{"compound": "tetragonal La4ZrN5", "space_group": "I4, tetragonal", "system": "neutral N monovacancy, nitrogen chemical potential at its upper limit", "method": "ML-r²SCAN", "formation energy [eV]": 3.37}